Estimates, from a fitted model

Columns: ML-estimated bulk modulus [GPa]; ML-estimated ΔH_f [eV per atom]; ML-estimated average volume per atom [Å^3]; ML-estimated Debye temperature [K]
TmSiCu<sub>2</sub> 109 -0.53 15.84 338
DyH<sub>3</sub> (dysprosium trihydride) 89 -0.63 9.58 428
Ca(AlH<sub>4</sub>)<sub>2</sub> 30.3 -0.22 11.05 532
Hf6VBi2 109 -0.32 21.5 195
Pt(Ir<sub>3</sub>O<sub>4</sub>)<sub>2</sub> 257 -0.56 11.60 308
Zn<sub>5</sub>Ga<sub>2</sub>S<sub>8</sub> 64 -1.01 20.2 323
Im-3 Ba0.92Fe4Sb11.99As0.05 90 -0.20 22.9 293
Gd3SbTe3 45.8 -1.48 32.3 192
F2 4.01 -0.22 15.15 157
Ca<sub>3</sub>In<sub>2</sub>P<sub>6</sub>H<sub>6</sub>O<sub>18</sub> 45.5 -2.20 12.52 372
Rb3Mg20Sn14 35.6 -0.27 27.4 266
Rb<sub>3</sub>TlCo<sub>3</sub>Cl<sub>15</sub> 14.0 -1.30 27.8 151
RbSrF<sub>3</sub> (rubidium strontium fluoride) 42.7 -3.67 20.1 295
F-43m V4CrO8 194 -2.55 10.07 586
AgAuS<sub>4</sub> 36.3 -0.07 20.8 207
Pnma LaTiTa<sub>0.02</sub>Nb<sub>0.98</sub>O<sub>6</sub> 125 -3.35 13.00 457